Estimated by a model fitted to DFT

compound  system  theory  remark  ε(+2/+1) above the valence band maximum [eV]
fluorite CaF2  Lu-on-Ca substitution adjacent to Sc on the Ca sublattice  ML-predicted HSE06  shallow levels aren't counted  7.58